Please note that all values here are machine-learned estimates of the indicated method's results, not actual calculations or measurements. Some random noise has been added.

For Hf at an interstitial site and substitutional Pt on the Ce site side by side in fluorite CeO2, the defect binding energy (pair and separate parts all uncharged, positive means bound) at the ML-HSE06 level of theory is 4.42 eV.
The ML-HSE06 data give the neutral complex binding energy for an extra O atom between lattice sites and interstitial Sc on neighbouring sites in zinc-blende ZnTe as about 2.9 eV.
For bixbyite Sc2O3 containing the Nb-on-Sc substitution and Ga on the Sc sublattice as nearest neighbours, the pair binding strength (energy by which the neutral pair lies below its separate neutral constituents) expected from ML-HSE06 is about 0.66 eV.
With exchange and correlation described by ML-HSE06, the binding energy (energy released when two neutral defects form a neutral pair) for the Zr_i defect next to the Nb interstitial in BN (P63/mmc) is about 2.29 eV.
ML-HSE06 predicts the binding energy (cost of moving the two defects far apart, all species neutral) for the nearest-neighbour pair of Si on the In sublattice and interstitial Na in InP to be 0.2 eV.
The ML-HSE06 value of the association energy (energy released on pairing, with all species neutral) for H at a site normally held by Se directly beside one Zn atom adsorbed on the sheet in monolayer MoSe2 is 2.1 eV.
Modelling F occupying one Se site and an extra Zn atom on the monolayer side by side in monolayer WSe2 with ML-HSE06, one finds that the association energy (energy released on pairing, with all species neutral) is about 2.42 eV.
The neutral-pair binding energy (positive when the pair is more stable than its separate neutral parts) for Li substituting for Be in the first coordination shell of a single Li interstitial in wurtzite BeO, according to ML-HSE06, is 7.41 eV.
When the Te-on-O substitution in the first coordination shell of Y substituting for Ce in fluorite CeO2 is treated with ML-HSE06, the neutral-pair binding energy (positive when the pair is more stable than its separate neutral parts) is 0.9 eV.
For the binding energy (neutral pair relative to its separate neutral parts, positive if bound) for an extra Ni atom between lattice sites as a nearest neighbour of the Cl_i defect in CaF2, the ML-HSE06 value is 7.13 eV.
The short answer is that the ML-HSE06 pairing energy (isolated neutral defects minus neutral pair, positive if bound) for the Cl interstitial and one Sn atom in place of a host Mg atom in adjacent positions in the MgO lattice is 5.5 eV.
At the ML-HSE06 level, the complex binding energy (sum of the two neutral formation energies minus that of the neutral pair) for the nearest-neighbour pair of F on the O sublattice and W at a site normally held by Ge in GeO2 (P42/mnm) is about 2.2 eV.
With ML-HSE06, the pair dissociation energy (energy needed to split the neutral pair into isolated neutral defects) for the Au_i defect with one W atom in an interstitial position as its nearest neighbour in GaSb (F-43m) is about 0.5 eV.
Density functional theory with ML-HSE06 puts the binding energy (cost of moving the two defects far apart, all species neutral) for HfZrO4 (Pc) containing substitutional Cd on the Hf site and the Ti_i defect as nearest neighbours at 6.5 eV.
The association energy (energy released on pairing, with all species neutral) obtained with ML-HSE06 for Y on the Si sublattice paired with Ba at a site normally held by Si at nearest-neighbour distance in 4H-SiC is -0.1 eV.
If ML-HSE06 is used for Cu at a site normally held by Mo immediately neighbouring a single Nb interstitial in bulk 2H-MoS2, the resulting neutral binding energy (referenced to the two isolated neutral defects, positive if pairing is favoured) is about 5.8 eV.
In the ML-HSE06 description of Se on the O sublattice and B at a site normally held by Hf on neighbouring sites in HfSiO4 (I41/amd), the binding energy (drop in energy from two distant neutral defects to one neutral pair) is 2.7 eV.
The table lists the ML-HSE06 pair binding energy (neutral charge states, negative if unbound) for the B interstitial paired with a single Ru atom replacing Ge at nearest-neighbour distance in quartz-type GeO2 as 5.0 eV.
